compound  symmetry  functional  max. piezo charge constant d (shear mode) [pC/N]
monoclinic Ag7TaS6  P2_1  ML-r2SCAN+rVV10 and r2SCAN  25.5